Q: What does ML-r2SCAN give for AgAlGeSe₄ [#82] (at a temperature of 300 K)?
A: The τ_median of heat-conducting phonons is 32.2 ps.

Task: estimate the ML-HSE06+SOC result for an In₀.₃₇₅Ga₀.₆₂₅As₀.₅₆₂₅Sb₀.₄₃₇₅/InP₀.₃₁₂₅As₀.₆₈₇₅ heterostructure on AlSb(001).
Answer: predicted E_g(InAs₀.₆₈₇₅P₀.₃₁₂₅) 0.378 eV

Task: estimate the ML-HSE06 result for PtNi(CN)₄ [#63].
Answer: electronic contribution to the polarizability 17.1 Å³ per formula unit

Task: estimate the ML-r2SCAN result for Nb6WGa [Pm-3].
Answer: cohesion energy 6.31 eV/atom